compound, space group, case, functional, remark, result
Zr(10-10)–ZrSe₂ monolayer interface, -, -, ML-r²SCAN+rVV10 with HSE06 band edges, this method failed a lab check, electron barrier 0.37 eV
Ge₀.₇₁₈₇₅Si₀.₂₈₁₂₅/Ge₀.₆₈₇₅Si₀.₃₁₂₅ grown on Si₀.₃₇₅Ge₀.₆₂₅(001), -, -, ML-HSE06 + SOC, this method failed a lab check, electron barrier from the first layer into the second -0.02 eV
Ca₂NiY, #69, "Ca_Ni + Ni_Ca antisite pair, charge: 0", ML-r2SCAN meta-GGA, -, energy to exchange two nearby atoms 2.14 eV
Ru(0001)/CaO(001), -, -, ML-r²SCAN+rVV10, this method failed a lab check, work of separation 0.99 J/m²
amorphous Hf67Al26Zr7 oxide, -, -, ML-r²SCAN with HSE06's shift, a learned potential made the glass; this method failed a lab check, predicted Tauc gap 5.51 eV
non-crystalline Hf₀.₆₈B₀.₃₂O₁.₂₅N₀.₃₉, -, -, ML-r²SCAN+rVV10, a learned potential made the glass, density 7.89 g/cm³
Ti₂AlAsO₈, #122, -, ML-HSE06 hybrid DFT, -, energy of formation -2.53 eV/atom
Fm-3m TiN(100) on P42/ncm AuI(001), -, -, ML-r²SCAN+rVV10 with HSE06 band edges, this method failed a lab check, electron barrier 0.59 eV
AlAu₃Te₂, #194, -, ML-r2SCAN meta-GGA, -, phonon-limited resistivity at 300 K 49 μΩ cm
amorphous P33Y29Ta23Zr15 oxide, -, -, ML-r²SCAN+rVV10, a learned potential made the glass, density 5.05 g/cm³
non-crystalline Ta₂O₅-SrO (molar ratio 39.9:60.1), -, -, ML-r²SCAN+rVV10, a learned potential made the glass, Young's modulus 69 GPa
InCaBr₃, #63, -, ML-r2SCAN meta-GGA, -, mean electron mass 0.67 m_e
non-crystalline Si₀.₇₆Hf₀.₂₄O₀.₉₆N₀.₆₉, -, -, ML-r²SCAN+rVV10, a learned potential made the glass, density 4.41 g/cm³
film of Y₂Ti₂O₇ on GaN, -, -, ML-r²SCAN with hybrid band edges, a learned potential made the glass; this method failed a lab check, electron barrier 1.05 eV
InGaAs₂(110) covered by AuCu₃, -, -, ML-r2SCAN meta-GGA, -, interface energy 0.83 J/m²
amorphous Ge53Al29La18 oxide, -, -, ML-r2SCAN meta-GGA, a learned potential made the glass, formation energy -2.68 eV/atom
BaZr0.75Ti0.25O3/SrSnO3 on SrSnO3(001), -, -, an ML model of a dielectric-dependent hybrid + SOC, this method failed a lab check, electron barrier from the first layer into the second -0.52 eV
Ga3MnBr6, P-1, -, ML-HSE06 hybrid DFT, -, predicted band gap 3.10 eV
hexagonal AlN(10-10)/cubic CdTe(100) heterointerface, -, -, ML-r²SCAN+rVV10 with HSE06 band edges, -, valence offset (film less substrate) -1.80 eV
C7H17Cl3NOTa, P-1, -, ML-HSE06 hybrid DFT, -, energy of formation -0.44 eV/atom
amorphous B41Si25La19Al15 oxynitride with 18% N, -, -, ML-r2SCAN meta-GGA, a learned potential made the glass, static dielectric constant 9.1
non-crystalline Ta₂O₅-SiO₂-Y₂O₃ (molar ratio 36.8:49.6:13.5), -, -, ML-r2SCAN meta-GGA, a learned potential made the glass, predicted gap with tail states 3.89 eV
film of Y₀.₈B₀.₂O₁.₅ on InGaSb₂, -, -, ML-r²SCAN with hybrid band edges, a learned potential made the glass; this method failed a lab check, electron barrier 3.08 eV
amorphous Zr55Ca45 oxynitride with 54% N, -, -, ML-r2SCAN meta-GGA, a learned potential made the glass, static dielectric constant 21.2
Au₃Ga₉MgSr₂, #42, -, ML-r2SCAN meta-GGA, -, shear modulus 25.0 GPa
Mg₂SiTe₄, #227, "Mg vacancy, Δμ at the growth limit of lowest defect ΔHf", ML-r²SCAN with HSE06 band edges, further charges may be stable, formation energy with Fermi level in mid gap 1.21 eV
Os₄Zr₁₁, #225, -, ML-r2SCAN meta-GGA, -, predicted band gap 0.00 eV
CuAu(101) on MoO2(−101) (tugarinovite structure), -, -, ML-r²SCAN+rVV10, this method failed a lab check, work of separation 0.84 J/m²
(110)-oriented Mg₂Y₆ON surface, #225, -, ML-r2SCAN meta-GGA, -, surface energy 1.31 J/m2
Si₂CO₂, #160, -, ML-r²SCAN+rVV10, -, energy of formation -1.82 eV/atom
Al₀.₅In₀.₅As/In₀.₈₇₅Ga₀.₁₂₅As₀.₃₁₂₅P₀.₆₈₇₅ grown on InP(110), -, -, ML-HSE06 + SOC, this method failed a lab check, hole barrier from the first layer into the second 0.00 eV
B₂N, #162, "neutral B vacancy, B-rich conditions", ML-r2SCAN meta-GGA, -, defect formation energy 2.27 eV